Approximate values from a learned model for known or invented materials (not simulated directly)

## Na$_{3}$AlSiSn$_{2}$Se$_{7}$ (P$\bar{6}$m2), (10$\bar{1}$1) facet
ML-r2SCAN results
IP: 4.51 eV

## Mg$_{24}$CdZn$_{4}$Ni$_{3}$O$_{32}$ (I4/mmm), (1 0 9) facet
ML-r²SCAN+U results
IP: 4.64 eV

## SrBi$_{3}$O$_{4}$SeBr (P4/nmm), (1 0 1) facet
ML-r2SCAN results
IP: 4.88 eV

## La$_{12}$Cu$_{5}$AlSi$_{3}$Te$_{3}$S$_{25}$ (P1), (0 1 1) facet
ML-r2SCAN results
IP: 5.08 eV

## K4Bi2O5 (C2/m), (201) surface
ML-r²SCAN+rVV10 results
IP: 3.83 eV

## Cd$_{3}$ZnS$_{4}$ (P3m1), (11$\bar{2}$0) facet
ML-r²SCAN+rVV10 results
IP: 6.27 eV

## cadmium(II) carbonate (Pnma), (1 0 1) facet
ML-r2SCAN results
IP: 6.49 eV

## AgPS2 (C2/c), (110) surface
ML-r²SCAN+rVV10 results
IP: 5.61 eV

## Fr$_{2}$P$_{2}$Se$_{6}$ (Immm), (1 1 0) facet
ML-r2SCAN results
IP: 4.84 eV

## CaMo3S4 (P-1), (001) surface
ML-r²SCAN+rVV10 results
IP: 3.55 eV

## KIrH$_{2}$Cl$_{8}$ (P$\bar{1}$), (0 1 $\bar{1}$) facet
ML-r2SCAN results
IP: 7.07 eV

## BaSr2(PO4)2 (R3m), (11-20) surface
ML-r2SCAN results
IP: 5.92 eV